ML-r2SCAN+U predicts that ZnMnO3 (zinc manganese oxide) (C2/c, No. 15) has a separation of the two highest valence bands in the VBM spin channel of 0.044 eV.
ML-r²SCAN gives Mg2Te3O8 (P21212, No. 18) a phonon free energy at 200 K of 53.6 meV atom⁻¹.
ML-r2SCAN+rVV10 shifted to the HSE06 gap predicts that CsCeMgSe5 (cesium cerium magnesium selenide) (Pa-3, No. 205) has a direct optical absorption onset E_onset at 10 μm⁻¹ of 2.98 eV.
ML-r²SCAN gives VSe (vanadium selenide) (P-6m2, No. 187) an interband contribution to ε_2 at 3 eV of 11.9.
ML-r2SCAN and r2SCAN+rVV10 gives CuGaTeS (I212121, No. 24) a wavenumber of the highest-lying longitudinal polar phonon of 325 cm^-1.
ML-r2SCAN+rVV10 with HSE06 band edges predicts that a trigonal Ta2C(10-10)/hexagonal MgTe(10-10) stack (remark: this method failed a lab check) has a Schottky barrier Φ_p of 1.84 eV.
ML-r²SCAN predicts that Er2La2V (I4/mmm) has a Debye temperature of 191 K.
ML-r²SCAN predicts that intermetallic Rh4CuZn3 (Pmma, No. 51) has an interband contribution to ε_2 at 1.25 eV of 21.6.
ML-r2SCAN+rVV10 predicts that Bi3SF7 (P3m1) has a predicted SOC-corrected minimum direct gap of 3.00 eV.
ML-r2SCAN+U predicts that AlIrO4 (aluminum iridium oxide) (Cmmm, No. 65) has a largest atomic magnetic moment of 0.73 Bohr magnetons.
ML-r²SCAN predicts that Zr4Ga12Ir12Pt3Rh (P4/mmm, No. 123) has an interband contribution to ε_2 at 1.5 eV of 23.9.
ML-r2SCAN+SOC gives CaZr3SeS6 (P2, No. 3) a conduction-band spin-splitting coefficient α of 0.0709 eV Å.